Estimated by a model fitted to DFT

* monoclinic Ga2O3, 1NN complex of F at an interstitial site with the Na_i defect: ML-predicted HSE06 (remark: shallow levels aren't counted) thermodynamic +1/0 level above the valence band 0.9 eV
* SiC in F-43m, interstitially diffusing Re with charge +1, 3C: ML-estimated r2SCAN diffusion barrier 2.21 eV
* alpha-GaN, P substituting for Ga paired with an extra Cr atom between lattice sites at nearest-neighbour distance: ML-estimated HSE06 (remark: shallow levels aren't counted) transition level for +2/+1 relative to the VBM 2.43 eV
* rutile TiO2, single Be atom replacing Ti directly beside Mg at a site normally held by Ti: ML-estimated HSE06 binding energy of the +1 complex 0.81 eV
* beta-Si3N4 in P63/m, nearest-neighbour pair of one B atom in place of a host Si atom and Br substituting for N: surrogate HSE06 reaction energy gain for B_Si(-1) + Br_N(+2) → B_Si–Br_N(+1) 2.67 eV
* In2O3, interstitial Nb atoms carrying total charge +3, bixbyite: estimated r2SCAN migration energy 1.79 eV
* bulk hexagonal BN, Re replacing a B atom beside a Cu_B substitution: ML-estimated HSE06 (remark: shallow levels aren't counted) CBM-referenced depth of ε(+1/0) 4.05 eV
* zinc-blende SiGe in F-43m, Lu on Si's site next to Sb on Si's site, an ordered alloy: ML-estimated HSE06 stabilization energy of the pair in Lu_Si(-1) + Sb_Si(+1) → Lu_Si–Sb_Si(0) 0.22 eV
* rhombohedral perovskite LaAlO3, Fe on Al's site next to Sb on Al's site: ML-predicted HSE06 neutral-state association energy 0.42 eV
* monoclinic HfO2, F_i-K_i complex: surrogate HSE06 binding energy at E_F = mid-gap 0.68 eV
* α-Al2O3, Be on Al's site next to Ta on Al's site: ML-estimated HSE06 defect-pair binding energy for Be_Al(0) + Ta_Al(+2) → Be_Al–Ta_Al(+2) 0.44 eV
* hafnon (HfSiO4), C on O's site next to W on Si's site: estimated HSE06 (remark: shallow levels aren't counted) thermodynamic +1/0 level above the valence band 2.84 eV
* diamond cubic Si in Fd-3m, Ga on Si's site next to interstitial vanadium (V, which isn't a vacancy): estimated DFT-HSE06 binding energy (positive if they attract) (between neutral defects) 1.64 eV
* CdTe in F-43m, C migration by the interstitial mechanism, zinc-blende, charge 0: surrogate r2SCAN hopping barrier for long-range diffusion 0.71 eV
* MgO in Fm-3m, La_Mg–V_Mg complex carrying total charge -1, rock-salt: ML-estimated r2SCAN diffusion barrier 2.87 eV
* α-quartz GeO2 in P3121, Zn on Ge's site next to interstitial vanadium (V, which isn't a vacancy): surrogate HSE06 E_b (energy cost of separating the pair) for Fermi level at the conduction band minimum 1.55 eV
* zinc-blende GaAs, Ta interstitial with charge +1: ML-predicted r2SCAN rate-limiting migration barrier 1.55 eV
* w-AlN, Ba_Al-C_Al complex: surrogate HSE06 (remark: shallow levels aren't counted) E_C − ε(+1/0) 4.22 eV
* 2H-MoS2 in P63/mmc, nearest-neighbor pair of a H_i interstitial and substitutional yttrium on the molybdenum sublattice: ML-estimated HSE06 binding energy (positive if they attract) (between neutral defects) 1.8 eV
* HfZrO4 in Pc, La on Hf's site next to interstitial Zr, an ordered alloy: ML-estimated HSE06 energy released by the reaction La_Hf(-1) + Zr_i(-2) + e⁻ → La_Hf–Zr_i(-4) 0.29 eV
* zinc-blende GaP, N_P-Se_P complex: ML-estimated HSE06 binding energy for E_F pinned at mid-gap 0.04 eV
* monoclinic ZrO2, first-neighbour pair formed by a vacant Zr site and a vacancy left by a missing Zr atom: estimated HSE06 binding energy (positive if they attract) (Fermi level at mid-gap) -1.11 eV
* Si2N2O in Cmc21, Al occupying one Si site in the first coordination shell of one Na atom in an interstitial position: estimated HSE06 (remark: shallow levels aren't counted) location of ε(+1/0) above the valence band edge 0.16 eV
* hexagonal La2O3, V_La defect in the first coordination shell of the In_La substitutional defect: ML-predicted HSE06 binding energy for In_La(-2) + v_La(-3) → In_La–v_La(-5) -0.44 eV
* wurtzite ZnO in P63mc, Ca_Zn substitutional defect and C occupying one O site on neighbouring sites: ML-predicted HSE06 (remark: shallow levels aren't counted) ε(0/-1) − E_V 1.92 eV
* α-quartz SiO2 in P3221, Ge_Si-Nb_Si pair: ML-estimated HSE06 binding energy when E_F lies at the valence band's top 0 eV
* Cu2O in Pn-3m, substitutional Ca on the Cu site paired with the H_i defect at nearest-neighbour distance: ML-HSE06 binding energy when E_F lies at the conduction band's bottom 0.72 eV